# Surrogate-model predictions for real and hypothetical materials (not first-principles results)

We ran ML-r²SCAN on La3AlO4 [C2/m, no. 12] and found that its shear modulus is 57 GPa.
When Hf3Zr4Zn3Ga2Co8 [C2/m, no. 12] is calculated with ML-r²SCAN, the shear modulus is 63 GPa.
We ran ML-r²SCAN on Tm5Mg2S8 [I4/mcm, no. 140] and found that its shear modulus is 49 GPa.
We ran ML-PBEsol on Ac9La3Mg8N16 [Pm] and found that its shear modulus is 53 GPa.
When CeNiGe [Pnma] is calculated with ML-r²SCAN, the shear modulus is 39.2 GPa.
We ran ML-r²SCAN on MgIrF6 [R-3, no. 148] and found that its shear modulus is 28.8 GPa.
We ran ML-r²SCAN on HBrO3 [P212121, no. 19] and found that its shear modulus is 11.4 GPa.
When Rb4InHf3SbO12 [P3m1, no. 156] is calculated with ML-r²SCAN, the shear modulus is 75 GPa.
We ran ML-r2SCAN+rVV10 on YInSe2S2F2 [P63/mmc, no. 194] and found that its shear modulus is 20.4 GPa.
When Ba2Si2Te [I-42d, no. 122] is calculated with ML-r²SCAN, the shear modulus is 16.7 GPa.
We ran ML-r²SCAN on MgNi2 [Fd-3m, no. 227] and found that its shear modulus is 70 GPa.
We ran ML-r²SCAN on Pd5Au3B [P-3m1, no. 164] and found that its shear modulus is 37.1 GPa.